Surrogate-model predictions

Formula	Method	Work of separation W<sub>sep</sub> [J/m2]
trigonal La<sub>2</sub>O<sub>3</sub> (0001) grown on cubic CaS (100)	ML-r²SCAN+rVV10	0.7